| Crystal | Space group | Method | Elastic shear modulus [GPa] |
|---|---|---|---|
| CdGaAsSe | No. 29 | ML-r²SCAN+rVV10 | 26.0 |
| CaEu$_4$O$_5$ | No. 87 | ML-r²SCAN | 67 |
| Cu$_3$S$_2$ | No. 146 | ML-r²SCAN | 24.8 |
| RbPtSn$_2$ | No. 63 | ML-r²SCAN | 16.7 |
| YZr2O6 | P-31m | ML-r²SCAN | 55 |
| In$_2$CaAu$_4$Ag | No. 123 | ML-r²SCAN | 16.0 |
| Y$_3$NiPt$_3$Se | No. 8 | ML-r²SCAN+rVV10 | 38.7 |
| Rb2Si3US6 | P-1 | ML-r²SCAN | 11.6 |